Rough figures, taken from calculations and perturbed at random.

As for Mgᵢ diffusion in anatase TiO₂ (q = +2), the migration energy (Em) for three-dimensional transport with approximate r2SCAN comes out at about 0.1 eV.
In this work, the migration energy (Em) for three-dimensional transport for Fᵢ diffusion in ordered zinc blende Si₀.₅Ge₀.₅ (q = -1) at the approximate r2SCAN level is 1.27 eV.
The approximate r2SCAN migration energy (Em) for three-dimensional transport for Cu migration by the interstitial mechanism in ZnSe (F-43m, zinc-blende, charge +1) is about 0.56 eV.
As for diffusion of O-site Cl via O vacancies in wurtzite BeO (q = +3) (remark: The guest and the vacancy have formal charges of one sign, so they may repel, and be kept together only by the definition), the barrier to migration along the (0 0 1) plane with approximate r2SCAN comes out at 2.74 eV.
In the case of Al migration by the vacancy mechanism in Sc2O3 (Ia-3, bixbyite, on Sc's site, paired with a vacancy of Sc, charge -3), the migration energy (Em) for three-dimensional transport from approximate HSE06 is about 1.97 eV.
For the migration energy barrier along the [0 1 0] direction for diffusion of O-site S via O vacancies in θ-Al₂O₃ (q = +2), the approximate r2SCAN value is 2.6 eV.
In the case of Niᵢ diffusion in rhombohedral YOF (q = 0), the barrier to migration along the (0 0 1) plane from approximate r2SCAN is about 0.54 eV.
The approximate HSE06 prediction for the migration energy barrier along the [0 0 1] direction of Cuᵢ diffusion in zircon-type HfSiO₄ (q = +2, unpaired electrons: 1) is 0.3 eV.
If approximate r2SCAN is used for diffusion of O-site N via O vacancies in tetragonal SrTiO₃ (q = +1) (remark: The test that the top is a first-order saddle didn't settle), the resulting migration energy (Em) for three-dimensional transport is 1.49 eV.
Our approximate r2SCAN estimate of the barrier to migration along the (1 0 0) plane for Hᵢ diffusion in monoclinic ZrO₂ (q = -1) is about 1.25 eV.
Using approximate r2SCAN, we find that the migration energy (Em) for three-dimensional transport for Si migration by the interstitial mechanism in CaF2 (Fm-3m, fluorite-type, charge +4) (remark: 8 of the search's elastic bands or relaxations gave no result, which could hide a lower path; r2SCAN's barrier changed by -0.53 eV from the smaller supercell to the larger, so it may not be converged in the cell's size; Not every hop of the path was converged in the final supercell; The lowest form's or the saddle's largest moves, in the smaller cell and then in HSE06, add up to over 0.8 Å, so HSE06's value is less sure) is 1.87 eV.
The migration energy barrier along the [0 0 1] direction for Brᵢ diffusion in ordered ferroelectric Hf₀.₅Zr₀.₅O₂ (q = +1), according to approximate r2SCAN, is 0.40 eV.
For a system consisting of Kᵢ diffusion in zinc blende ZnS (q = +1) (remark: The lowest form's or the saddle's largest moves, in the smaller cell and then in HSE06, add up to over 0.8 Å, so HSE06's value is less sure), the approximate HSE06 migration energy (Em) for three-dimensional transport is 0.3 eV.
Approximate HSE06 barrier to migration along the (0 0 1) plane for diffusion of Ga-site Ti via Ga vacancies in wurtzite GaN (q = -2): 1.38 eV.
For a system consisting of diffusion of Cd-site Mg via Cd vacancies in zinc blende CdTe (q = -2), the approximate r2SCAN migration energy (Em) for three-dimensional transport is about 0.77 eV.
The table lists the approximate HSE06 barrier to migration along the (0 0 1) plane for diffusion of Al-site Sn via Al vacancies in corundum Al₂O₃ (q = -2) (remark: 1 of the search's elastic bands or relaxations gave no result, which could hide a lower path) as 2.38 eV.
We consider Clᵢ diffusion in zinc blende GaP (q = +1), for which the approximate r2SCAN migration energy (Em) for three-dimensional transport is about 1.6 eV.
